tetragonal MnCo4 (space group I4/mmm), (001) surface / ML-RPBE / adsorption energy of S by RPBE: -2.20 eV
monoclinic C12H10Cl2BeN4S2 (space group C2/c) / ML-r2SCAN+rVV10 / shear modulus: 5.7 GPa
monolayer BiOBr on PtTe2 / ML-r2SCAN+rVV10 / unrelaxed work of separation: 0.22 J/m²
interface between Ir(111) and S-terminated Ti2SC(0001) / ML-r2SCAN+rVV10 (remark: this method failed a lab check) / work of separation: 2.06 J/m²
orthorhombic InLa3N4 (space group Pmc2_1) / ML-r²SCAN / formation energy: -1.14 eV/atom
trigonal Y2O2S (space group P-3m1), Y(i) center / ML-r2SCAN with HSE06 band edges (remark: further charges may be stable) / transition level above valence band (0/-1): 4.00 eV
triclinic Pt2Ir2Al3Be5Ca (space group P-1) / ML-r²SCAN / phonon-limited resistivity at 300 K: 22.2 μΩ cm
orthorhombic Y2SeS2 (space group Pnma), temperature: 300 / ML-r²SCAN / mean lattice thermal conductivity with one isotope of each element at 300 K by the Boltzmann equation in r2SCAN: 2.75 W/(m K)
orthorhombic Cd4As3O10 (space group Cmce), neutral V(As) center, at the As-rich extreme / ML-r²SCAN / formation energy: 3.08 eV
monoclinic Zr7As4 (space group C2/m) / ML-HSE06 / predicted band gap: 0.00 eV
rhombohedral Ag2NaSe2 (space group R3) / ML-r²SCAN / predicted band gap: 0.00 eV
Nb2CuS4 in bilayer form / ML-r2SCAN+rVV10 (remark: this method failed a lab check) / work of separation: 0.404 J/m²